The following values are all machine-learning estimates of the named functional's results, rather than calculations or measurements. Some random noise has been added.

With ML-HSE06, the binding energy of the added interstitial for the C_i defect trapped by a monovacancy with four Zn substituted in its first shell in Si (Fd-3m) (remark: all defects neutral) is 3.45 eV.
Within the ML-HSE06 approximation, the trap binding energy (last interstitial only, all species neutral, positive if trapped) for interstitial W held at a vacant site bordered by two Mg in substitutional positions in germanium takes the value about 2.59 eV.
Checked the ML-HSE06 pair binding energy (neutral charge states, negative if unbound) for Ba at a site normally held by Si paired with the Ga_Si substitutional defect at nearest-neighbour distance in silicon and got 0.9 eV.
The ML-HSE06 prediction for the neutral-pair binding energy (positive when the pair is more stable than its separate neutral parts) of the Mg_Ge substitutional defect and C at an interstitial site on neighbouring sites in germanium is about 2.0 eV.
For the first-neighbour pair formed by interstitial Cl and F at an interstitial site in silicon, the ML-HSE06 complex binding energy (sum of the two neutral formation energies minus that of the neutral pair) is 0.61 eV.
According to ML-HSE06, the interstitial trapping energy (energy before capture minus energy after, neutral charge states throughout) for an extra Sc atom between lattice sites attached to the Be2V complex in silicon equals 3.82 eV.
For the neutral-pair binding energy of the nearest-neighbour configuration of the Co_Si substitutional defect and F at a site normally held by Si in Si, ML-HSE06 yields 2.1 eV.
Density functional theory with ML-HSE06 puts the stepwise interstitial binding energy for germanium containing one C atom in an interstitial position attached to a single Se3V defect (remark: all defects neutral) at 1.01 eV.
Our ML-HSE06 estimate of the binding energy (cost of moving the two defects far apart, all species neutral) for germanium with the S interstitial sitting right next to the Mo_Ge substitutional defect is 1.6 eV.
Applied to Cu at an interstitial site held at the vacancy-dopant cluster MgV in silicon (remark: all defects neutral), ML-HSE06 gives the interstitial trapping energy as 2.70 eV.
Here the incremental binding energy (separate cluster and interstitial minus the combined complex, all neutral) for a single W interstitial attached to a cluster of two Sn substituted next to a vacancy in Ge (Fd-3m) is given by ML-HSE06 as 2.3 eV.
For a single F interstitial immediately neighbouring one W atom in an interstitial position in Ge, we find the ML-HSE06 neutral binding energy (referenced to the two isolated neutral defects, positive if pairing is favoured) to be 0.6 eV.
Evaluating the defect binding energy (pair and separate parts all uncharged, positive means bound) for a single Na atom replacing Ge next to one Ga atom in place of a host Ge atom in SiGe with ML-HSE06 gives 0.6 eV.
Entry for Cr substituting for Si adjacent to the Hf_Si substitutional defect in SiGe, ordered as zinc blende (the real alloy is random): ML-HSE06 neutral binding energy (referenced to the two isolated neutral defects, positive if pairing is favoured) = 0.3 eV.
The ML-HSE06 neutral binding energy (referenced to the two isolated neutral defects, positive if pairing is favoured) for one Na atom in place of a host Si atom and a single Hf interstitial in adjacent positions in the silicon lattice is 3.42 eV.
For the binding energy (neutral pair relative to its separate neutral parts, positive if bound) of the nearest-neighbour pair of one Ag atom in an interstitial position and a substitutional Na atom in Si, ML-HSE06 yields about 2.9 eV.
In the ML-HSE06 description of Zr at an interstitial site as a nearest neighbour of a single Cu atom replacing Ge in germanium, the pair dissociation energy (energy needed to split the neutral pair into isolated neutral defects) is about 2.15 eV.
The value we adopt for the ML-HSE06 trapping energy (energy released when the neutral cluster binds one more neutral interstitial) of Ge (Fd-3m) containing an extra Nb atom between lattice sites attached to a complex of one vacancy and four S on adjoining lattice sites is about 2.30 eV.
